Machine-learning estimates, not calculations

Within estimated DFT-r2SCAN, chromium hopping between interstitial positions in cubic In₂O₃ in Ia-3 (bixbyite, q = +2) is found to have a migration barrier of 1.23 eV. Within ML-DFT-HSE06, molybdenum hopping between interstitial positions in tetragonal HfSiO₄ in I4₁/amd (zircon-type, q = +1) is found to have a migration barrier of 0.94 eV. Sodium hopping between interstitial positions in cubic GaP in F-43m (zinc-blende, q = +1) was studied in surrogate DFT-r2SCAN, where its migration barrier equals 1.03 eV. Within estimated DFT-r2SCAN, B migration by the interstitial mechanism in ZrO2 in P21/c (monoclinic, charge -1) is found to have a migration barrier of 1.72 eV.